- GaS(0001)/AlAs(110) junction: ML-r²SCAN+rVV10 with HSE06 band edges valence offset (film less substrate) -0.45 eV
- a-ZrO$_{2}$/Pb$_{3}$Ta interface: ML-r2SCAN (remark: a learned potential made the glass; this method failed a lab check) effective work function 4.16 eV
- FeCo(110) grown on Si(100), coincidence cell 4: ML-r²SCAN+rVV10 (remark: this method failed a lab check) work of separation 3.30 J/m²
- melt-quenched amorphous La$_{29}$Ge$_{24}$S$_{47}$ (at.%): ML-r²SCAN with HSE06's shift (remark: a learned potential made the glass; this method failed a lab check) estimated Tauc gap 2.17 eV
- LiGeSeS (P21), Ge migration by the interstitial mechanism, charge: 1, path: the easiest: ML-HSE06 on a learned potential's paths migration barrier 0.44 eV
- AlGaCs$_{4}$Sb$_{2}$Se$_{2}$ (C2, #5), temperature: 300: ML-r2SCAN mean lattice thermal conductivity with one isotope of each element at 300 K by the Boltzmann equation in r2SCAN 0.51 W/(m K)
- GaBi$_{2}$K$_{3}$S$_{6}$ (C2/m, #12): ML-r2SCAN hole mass 1.11 m_e
- NaCd2Zn2P3 (R-3m), (0001) surface, from the bulk band edges: ML-HSE06 ionization energy 2.81 eV
- NiCo2S4 (P63/mmc), (10-11) surface: ML-r2SCAN surface energy 0.95 J/m2
- LaCaSbTe (R3m, #160): ML-r²SCAN and r²SCAN+rVV10 static dielectric constant 18.3
- film of a-Ca$_{2}$Ga$_{2}$O$_{5}$ on 1L-WS$_{2}$: ML-r²SCAN with hybrid band edges (remark: a learned potential made the glass; this method failed a lab check) electron barrier 1.93 eV
- 1L-MoS$_{2}$/TiS$_{2}$ interface: ML-r²SCAN+rVV10 with HSE06 band edges (remark: this method failed a lab check) electron barrier 1.61 eV
- P6/mmm ScB2(0001) on Cmc21 K2Se3(010): ML-r²SCAN+rVV10 with HSE06 band edges (remark: this method failed a lab check) electron barrier 0.28 eV
- melt-quenched amorphous Ge$_{12}$Sb$_{61}$Te$_{8}$S$_{19}$ (at.%): ML-r²SCAN+rVV10 (remark: a learned potential made the glass) formation energy 0.02 eV/atom
- CsHS$_{2}$O$_{6}$F$_{2}$(010) surface (C2/c, #15), from the bulk band edges: ML-r2SCAN ionization energy 8.17 eV
- BiAlB$_{2}$O$_{6}$ (R$\bar{3}$, #148): ML-r²SCAN+rVV10 mean lattice thermal conductivity with one isotope of each element at 300 K by the Boltzmann equation in r2SCAN 7.7 W/(m K)